Machine-learning estimates, not calculations

* HfO2, In on Hf moving with a neighbouring V_Hf [-5], monoclinic: ML-predicted r2SCAN migration barrier 2.31 eV
* 4H-SiC, B_C-S_Si complex: ML-predicted HSE06 (remark: shallow levels aren't counted) ε(0/-1) measured down from the conduction band edge 0.23 eV
* Al2O3 (R-3c), interstitial Pt [+1], corundum: estimated r2SCAN diffusion barrier 1.81 eV
* c-Si, complex of the Al_Si substitutional defect and a single Ga atom replacing Si at nearest-neighbour separation: ML-estimated HSE06 energy released by the reaction Al_Si(-1) + Ga_Si(-1) + 2 h⁺ → Al_Si–Ga_Si(0) 0.6 eV
* wurtzite GaN, first-neighbour pair formed by one Mn atom in place of a host Ga atom and one Cu atom in an interstitial position: surrogate HSE06 binding energy evaluated at mid-gap 1.06 eV
* α-quartz SiO2, extra O atom between lattice sites paired with Nb at a site normally held by Si at nearest-neighbour distance: estimated HSE06 (remark: shallow levels aren't counted) ε(-2/-3) above the valence band maximum 7.62 eV
* monoclinic ZrO2 (P21/c), Ba occupying one Zr site paired with S at a site normally held by O at nearest-neighbour distance: ML-estimated HSE06 (remark: shallow levels aren't counted) energy of the 0/-2 transition above the valence band top 2.55 eV
* Hf0.5Zr0.5O2 in hafnia's polar orthorhombic form, with Hf and Zr in alternate (001) planes, 1NN complex of one Sr atom in place of a host Zr atom with Be at a site normally held by Hf: estimated HSE06 (remark: shallow levels aren't counted) position of the -1/-2 level above the VBM 1.48 eV